Surrogate-model predictions

{"formula": "monoclinic HfO2", "sg": "P21/c, no. 14", "case": "vanadium in an interstitial position next to indium incorporated on the hafnium sublattice", "xc": "surrogate HSE06 hybrid DFT", "pairing energy (energy released on pairing) for (In_{Hf}–vanadium_{i})^+ formed from In_{Hf}^- + vanadium_{i}^2+ [eV]": 0.84}
{"formula": "cubic diamond (C)", "case": "F_{i}–Ag_{C}", "xc": "surrogate HSE06 hybrid DFT", "pairing energy (energy released on pairing) for EF at the VBM [eV]": 3.17}
{"formula": "alpha-Al2O3", "case": "Be_{i}–Sn_{Al}", "xc": "estimated HSE06 hybrid DFT", "pairing energy (energy released on pairing) for neutral defects [eV]": 1.58}
{"formula": "monoclinic ZnGaInO4", "sg": "P2/m, no. 10", "case": "Va_{In}–Sn_{Zn}, chemically ordered alloy", "xc": "ML-HSE06 hybrid DFT", "pairing energy (energy released on pairing) for (Sn_{Zn}–Va_{In})^2+ formed from Sn_{Zn}^2+ + Va_{In}^0 [eV]": 0.38}
{"formula": "α-quartz SiO2", "sg": "P3221", "case": "Br on O's site next to N on O's site", "xc": "ML-predicted HSE06 hybrid DFT", "pairing energy (energy released on pairing) for (Br_{O}–N_{O})^2+ formed from Br_{O}^+ + N_{O}^+ [eV]": -0.31}
{"formula": "h-BN", "sg": "P63/mmc, no. 194", "case": "Sr_{B}–Al_{B}", "xc": "ML-estimated HSE06 hybrid DFT", "pairing energy (energy released on pairing) for (Al_{B}–Sr_{B})^- formed from Al_{B}^0 + Sr_{B}^- [eV]": 0.5}
{"formula": "GaN", "case": "Cl_{i}–Ba_{Ga}", "xc": "surrogate HSE06 hybrid DFT", "pairing energy (energy released on pairing) for (Ba_{Ga}–Cl_{i})^2- formed from Ba_{Ga}^- + Cl_{i}^- [eV]": 0.22}
{"formula": "Si", "case": "vanadium in an interstitial position next to a substitutional tantalum dopant", "xc": "surrogate HSE06 hybrid DFT", "pairing energy (energy released on pairing) for (Ta_{Si}–vanadium_{i})^+ formed from Ta_{Si}^+ + vanadium_{i}^0 [eV]": 0.64}
{"formula": "ZnTe", "case": "P_{Te}–La_{Zn}", "xc": "ML-estimated HSE06 hybrid DFT", "pairing energy (energy released on pairing) for (La_{Zn}–P_{Te})^0 formed from La_{Zn}^+ + P_{Te}^- [eV]": 0.64}
{"formula": "CuAu-I ordered In0.5Ga0.5As", "sg": "P-4m2, no. 115", "case": "Ni_{i}–Sr_{Ga}, chemically ordered alloy", "xc": "ML-estimated HSE06 hybrid DFT", "pairing energy (energy released on pairing) for EF at the CBM [eV]": 0.22}
{"formula": "AlN", "case": "Ti_{Al}–Mn_{Al}", "xc": "surrogate HSE06 hybrid DFT", "pairing energy (energy released on pairing) for (Mn_{Al}–Ti_{Al})^0 formed from Mn_{Al}^- + Ti_{Al}^+ [eV]": 0.77}
{"formula": "wurtzite BeO", "sg": "P63mc, no. 186", "case": "Fe_{i}–Va_{O}", "xc": "surrogate HSE06 hybrid DFT", "pairing energy (energy released on pairing) for EF at the VBM [eV]": -2.78}
{"formula": "zinc-blende GaAs", "sg": "F-43m", "case": "S on As's site next to interstitial As", "xc": "estimated HSE06 hybrid DFT", "pairing energy (energy released on pairing) for EF at midgap [eV]": 0.67}
{"formula": "HfSiO4", "sg": "I41/amd", "case": "Na on Hf's site next to Si on Hf's site", "xc": "ML-predicted HSE06 hybrid DFT", "pairing energy (energy released on pairing) for (Na_{Hf}–Si_{Hf})^2- formed from Na_{Hf}^2- + Si_{Hf}^0 [eV]": 0.91}
{"formula": "bixbyite In2O3", "sg": "Ia-3, no. 206", "case": "Lu_{In}–Fe_{In}", "xc": "ML-estimated HSE06 hybrid DFT", "pairing energy (energy released on pairing) for EF at midgap [eV]": 0.05}
{"formula": "baddeleyite (ZrO2)", "case": "O_{Zr}–C_{O}", "xc": "estimated HSE06 hybrid DFT", "pairing energy (energy released on pairing) for (C_{O}–O_{Zr})^+ formed from C_{O}^+ + O_{Zr}^0 [eV]": 4.97}
{"formula": "CdTe", "case": "Mn_{i}–Ti_{Cd}", "xc": "ML-predicted HSE06 hybrid DFT", "pairing energy (energy released on pairing) for (Ti_{Cd}–Mn_{i})^2+ formed from Ti_{Cd}^+ + Mn_{i}^+ [eV]": 0.06}
{"formula": "β-Ga2O3", "sg": "C2/m", "case": "As on O's site next to Cl on O's site", "xc": "ML-estimated HSE06 hybrid DFT", "pairing energy (energy released on pairing) for Fermi level at the host's own trapped hole's level [eV]": -1.11}
{"formula": "4H-SiC", "case": "Cl_{i}–In_{C}", "xc": "ML-predicted HSE06 hybrid DFT", "pairing energy (energy released on pairing) for (In_{C}–Cl_{i})^0 formed from In_{C}^- + Cl_{i}^+ [eV]": 1.11}
{"formula": "monoclinic ordered Hf0.5Zr0.5O2", "sg": "Pc, no. 7", "case": "Co_{i}–Si_{Zr}, chemically ordered alloy", "xc": "estimated HSE06 hybrid DFT", "pairing energy (energy released on pairing) for (Si_{Zr}–Co_{i})^4+ formed from Si_{Zr}^+ + Co_{i}^3+ [eV]": 1.15}
{"formula": "rutile SnO2", "sg": "P42/mnm", "case": "Mg on Sn's site next to interstitial F", "xc": "ML-HSE06 hybrid DFT", "pairing energy (energy released on pairing) for (Mg_{Sn}–F_{i})^0 formed from Mg_{Sn}^0 + F_{i}^0 [eV]": 1.19}
{"formula": "Ge", "case": "H_{i}–Pd_{Ge}", "xc": "ML-predicted HSE06 hybrid DFT", "pairing energy (energy released on pairing) for EF at the CBM [eV]": 0.98}
{"formula": "β-Si3N4", "case": "N_{i}–B_{Si}", "xc": "surrogate HSE06 hybrid DFT", "pairing energy (energy released on pairing) for (B_{Si}–N_{i})^0 formed from B_{Si}^- + N_{i}^+ [eV]": 2}
{"formula": "zinc-blende GaP", "sg": "F-43m", "case": "Cl on P's site next to Cu on Ga's site", "xc": "ML-estimated HSE06 hybrid DFT", "pairing energy (energy released on pairing) for neutral defects [eV]": 4.16}
{"formula": "A-La2O3", "case": "N_{i}–Zr_{La}", "xc": "ML-predicted HSE06 hybrid DFT", "pairing energy (energy released on pairing) for neutral defects [eV]": 2.89}
{"formula": "anatase TiO2", "sg": "I41/amd, no. 141", "case": "Va_{Ti}–Ba_{Ti}", "xc": "surrogate HSE06 hybrid DFT", "pairing energy (energy released on pairing) for neutral defects [eV]": 1.86}